Machine-learning estimates for real and hypothetical materials (not simulated directly)

## Pd2Ge on β-Ga2O3(001)
ML-r²SCAN with HSE06 band edges results
remark: this method failed a lab check
Schottky barrier to the conduction band: 1.16 eV

## Mg3La on ZnO(0001)
ML-r²SCAN with HSE06 band edges results
remark: this method failed a lab check
Schottky barrier to the conduction band: -0.21 eV

## NiZn on GaN(000-1)
ML-r²SCAN with HSE06 band edges results
remark: this method failed a lab check
Schottky barrier to the conduction band: 1.50 eV

## La3Se4/4H-SiC (000-1) stack
ML-r²SCAN with HSE06 band edges results
remark: this method failed a lab check
Schottky barrier to the conduction band: 2.32 eV

## tantalum monoboride/β-Ga2O3 (010) stack
ML-r²SCAN with HSE06 band edges results
remark: this method failed a lab check
Schottky barrier to the conduction band: 0.40 eV

## dinickel boride/silicon (110) stack, with As segregated at the interface
ML-r²SCAN with HSE06 band edges results
remark: this method failed a lab check
Schottky barrier to the conduction band: 0.35 eV

## Er2Pt/H-terminated diamond (100) stack
ML-r²SCAN with HSE06 band edges results
remark: this method failed a lab check; 4f levels left out
Schottky barrier to the conduction band: 3.79 eV

## niobium-tin/InGaP2 (110) stack
ML-r²SCAN with HSE06 band edges results
remark: this method failed a lab check
Schottky barrier to the conduction band: 0.83 eV